Estimated by a model fitted to DFT

monoclinic HfO2 (space group P21/c), Ba_Hf-Co_i pair by estimated HSE06 -> binding energy associated with Ba_Hf(-2) + Co_i(+1) → Ba_Hf–Co_i(-1) 0.84 eV
InGaZnO4 (space group P2/m), W on the In site beside a Mn_Ga substitution, an ordered alloy by ML-estimated HSE06 -> binding energy of the complex formed via Mn_Ga(0) + W_In(+3) → Mn_Ga–W_In(+3) 0.13 eV